formula, space group, case, method, remark, result
hexagonal LaHg2, P6/mmm, -, ML-DFT (r2SCAN), -, ρ_calc 11.4 g cm⁻³
film of zirconium disilicide (021) [Cmcm] on tin selenide (100) [Pnma], -, -, ML-r²SCAN+rVV10, -, shortest nearest-neighbor distance across the interface 2.57 angstrom
monoclinic Mg2ZnS3, Cc, Pd on the Mg site, "ML-r²SCAN+rVV10, against HSE06's band edges", -, deepest defect level measured from the nearest band edge 1.76 eV
monoclinic Cu2ZnB, C2/m, -, ML-DFT (r2SCAN), -, Im ε_inter at ħω = 2 eV 15.8
orthorhombic Rh3Pt5, Cmce, -, ML-DFT (r2SCAN), -, reflectance at 450 nm 73.5 %
ZrNi3Ta2, P63/mmc, -, ML-DFT (r2SCAN), -, volume-normalised absorption cross-section of a small spherical particle in water over 400–700 nm 12.3 μm²/μm³
orthorhombic CuSn2O5, Cmcm, -, ML-r²SCAN+U+rVV10, -, largest atomic magnetic moment 0.72 μB
monoclinic NaLaPd3OsAs4, P2, -, ML-DFT (r2SCAN), -, cohesive energy 4.34 eV atom⁻¹
orthorhombic VNb3Ru2, Cmmm, -, ML-DFT (r2SCAN), -, average interband dielectric loss factor ε″ over the 800–2500 nm band 57.5
B5O3N3, Ama2, -, ML-DFT (r2SCAN), -, predicted direct band gap 5.19 eV
Na2In3P3, P63mc, -, ML-DFT (r2SCAN), -, maximum thickness-mode electromechanical coupling coefficient k_t² 0.74 %
K7SrAl8O15N, P-1, -, ML-DFT (r2SCAN), -, predicted SOC-corrected band gap 3.31 eV
Mn9Cu4NiRu2Rh2, P63mc, -, ML-DFT (r2SCAN), -, 33 component of the elastic stiffness tensor in Voigt notation 252 GPa
Sc2SiGeS6, Imm2, -, ML-r²SCAN+rVV10, -, cohesive energy E_c including the spin-orbit interaction 4.88 eV atom⁻¹
Ga2TeS2, Cc, "Si on Ga's site, in the growth that favours it most", ML-r²SCAN+rVV10 with HSE06 band edges, further charges may be stable, "E_f(q = 0, E_F = E_VBM) 1.57 eV"
tetragonal Fe8Rh, I4/mmm, -, ML-DFT (r2SCAN), -, vibrational free energy at 600 K -113 meV per atom